Predictions of a model fitted to DFT for known or invented materials (not calculations):

According to ML-r2SCAN+rVV10, amorphous Al0.52Si0.48O0.344N0.931 (remark: a learned potential made the glass) has a mass density (ρ) of 3.06 g/cc.
According to ML-r2SCAN+rVV10, amorphous Zr81Co14Al5 oxide (remark: a learned potential made the glass) has a mass density (ρ) of 5.45 g/cc.
At the ML-r2SCAN+rVV10 level, amorphous 61Al2O3·22Y2O3·17B2O3 (remark: a learned potential made the glass) shows a mass density (ρ) of 3.53 g/cc.
According to ML-r2SCAN+rVV10, amorphous Al32In19Te6Se43 (remark: a learned potential made the glass) has a mass density (ρ) of 4.53 g/cc.
According to ML-r2SCAN+rVV10, amorphous Si0.79B0.17Ge0.04O1.039N0.584 (remark: a learned potential made the glass) has a mass density (ρ) of 2.52 g/cc.
At the ML-r2SCAN+rVV10 level, amorphous La-Si-Ca-O-N (cation ratio La:Si:Ca = 46:39:15, N/(N+O) = 0.15) (remark: a learned potential made the glass) shows a mass density (ρ) of 4.72 g/cc.
According to ML-r2SCAN+rVV10, amorphous Ge35Te19Se46 (remark: a learned potential made the glass) has a mass density (ρ) of 4.62 g/cc.
At the ML-r2SCAN+rVV10 level, amorphous 92ZrO2·8SiO2 (remark: a learned potential made the glass) shows a mass density (ρ) of 5.28 g/cc.
According to ML-r2SCAN+rVV10, amorphous Ti49Zr28Al23 oxide (remark: a learned potential made the glass) has a mass density (ρ) of 4.28 g/cc.
At the ML-r2SCAN+rVV10 level, amorphous 73.4SiO2·18.4Y2O3·8.2La2O3 (remark: a learned potential made the glass) shows a mass density (ρ) of 3.87 g/cc.
According to ML-r2SCAN+rVV10, amorphous Ge56Sb19Se25 (remark: a learned potential made the glass) has a mass density (ρ) of 5.25 g/cc.
According to ML-DFT-r2SCAN, amorphous Ta34Hf31Ca18Cu17 (remark: a learned potential made the glass) has a mass density (ρ) of 10.47 g/cc.
At the ML-r2SCAN+rVV10 level, amorphous Al0.52Si0.48O0.852N0.592 (remark: a learned potential made the glass) shows a mass density (ρ) of 2.95 g/cc.
At the ML-r2SCAN+rVV10 level, amorphous Al0.65Si0.35O1.281N0.262 (remark: a learned potential made the glass) shows a mass density (ρ) of 2.93 g/cc.
According to ML-r2SCAN+rVV10, amorphous Al0.51Si0.28Sc0.21O0.889N0.5 (remark: a learned potential made the glass) has a mass density (ρ) of 3.16 g/cc.
At the ML-r2SCAN+rVV10 level, amorphous 29.9La2O3·50.6CaO·19.5SrO (remark: a learned potential made the glass) shows a mass density (ρ) of 4.80 g/cc.
According to ML-DFT-r2SCAN, amorphous Hf68B15Si17 (remark: a learned potential made the glass) has a mass density (ρ) of 12.05 g/cc.
According to ML-r2SCAN+rVV10, amorphous Ge40Sb25Te35 (remark: a learned potential made the glass) has a mass density (ρ) of 5.67 g/cc.
According to ML-r2SCAN+rVV10, amorphous 61.8Sc2O3·20Al2O3·18.2TiO2 (remark: a learned potential made the glass) has a mass density (ρ) of 3.73 g/cc.
According to ML-r2SCAN+rVV10, amorphous 75.8SiO2·14.9P2O5·9.3B2O3 (remark: a learned potential made the glass) has a mass density (ρ) of 2.25 g/cc.
According to ML-r2SCAN+rVV10, amorphous 70.9Nb2O5·29.1HfO2 (remark: a learned potential made the glass) has a mass density (ρ) of 4.85 g/cc.
At the ML-r2SCAN+rVV10 level, amorphous Si0.96Zr0.04O0.211N1.193 (remark: a learned potential made the glass) shows a mass density (ρ) of 3.12 g/cc.
At the ML-r2SCAN+rVV10 level, amorphous Sb15Al35Se50 (remark: a learned potential made the glass) shows a mass density (ρ) of 4.25 g/cc.
According to ML-r2SCAN+rVV10, amorphous In9Se54S37 (remark: a learned potential made the glass) has a mass density (ρ) of 3.74 g/cc.